Approximate values: calculated results with some random noise added.

The predicted electron barrier from the lower sheet into the upper for the MoSi2N4/MoSTe vdW heterojunction, using approximate r2SCAN+rVV10 with HSE06 band edges, is 0.12 eV.
Modelling amorphous Be0.9Ti0.1O1.1 on Ge (remark: a learned potential made the glass; this method failed its lab check) with approximate r2SCAN with hybrid band edges, one finds that the hole barrier is 2.63 eV.
The table lists the approximate r2SCAN+rVV10 with HSE06 band edges hole barrier for VS2/ML arsenene (remark: this method failed a lab check: a barrier's change between two contacts, against spectra) as 0.62 eV.
For the Mg(OH)2/MoTe2 vdW heterojunction (remark: this method failed a lab check: barrier for holes), we find the approximate r2SCAN+rVV10 with HSE06 band edges hole barrier from the lower sheet into the upper to be 0.31 eV.
